Surrogate-model predictions

Formula  Theory  Remark  Separation work [J m-2]
orthorhombic HfSi2(001)/cubic LaCd(100) junction  surrogate r²SCAN+rVV10  -  2.41
hexagonal Cd(0001)/high-temperature hexagonal BaAl2O4(10-10) junction  surrogate r²SCAN+rVV10  this method failed a lab check: work of separation  0.74
orthorhombic YSi(111)/orthorhombic Ag5SbS4(110) junction  surrogate r²SCAN+rVV10  this method failed a lab check: work of separation  1.53
P-421m BaS3(100) on P-3m1 CaZn2P2(0001)  surrogate r²SCAN+rVV10  -  0.64
P213 RuGe(100) on P42/mnm SnO2(100)  surrogate r²SCAN+rVV10  -  1.47
I4/m Ba2CaWO6(001) on R-3m B(10-11)  surrogate r²SCAN+rVV10  -  2.4
P63/mmc Sm(0001) on P3221 CaIr2P2(10-10)  surrogate r²SCAN+rVV10  this method failed a lab check: work of separation  2.78
anti-ThCr2Si2-type Gd2BiO2(001)/tetragonal Ni2B(101) junction  surrogate r²SCAN+rVV10  -  2.83